Estimated by a model fitted to DFT

{"formula": "o-HfO2", "sg": "#29", "case": "complex formed by vanadium in an interstitial position and a W dopant on a Hf site", "xc": "surrogate HSE06 hybrid DFT", "remark": "shallow levels aren't counted", "E(-1/-2) - E_VBM [eV]": 4.87}